{"formula": "P42/mnm NiF2(100) on R-3m RbHoO2(10-14)", "xc": "ML-r2SCAN+rVV10 with HSE06 band edges", "remark": "4f levels left out", "conduction band offset ΔEc (positive if lower in RbHoO₂) [eV]": -1.12}
{"formula": "gallium germanium telluride (0001) on NaTmS₂ (0001)", "xc": "ML-r2SCAN+rVV10 with HSE06 band edges", "remark": "4f levels left out", "conduction band offset ΔEc (positive if lower in NaTmS₂) [eV]": -2.62}
{"formula": "bismuth selenide (0001) on ruthenium diarsenide (010)", "xc": "ML-r2SCAN+rVV10 with HSE06 band edges", "conduction band offset ΔEc (positive if lower in RuAs₂) [eV]": -0.76}
{"formula": "barium magnesium tungstate (111) on MgAl₂C₂ (0001)", "xc": "ML-r2SCAN+rVV10 with HSE06 band edges", "conduction band offset ΔEc (positive if lower in MgAl₂C₂) [eV]": -1.54}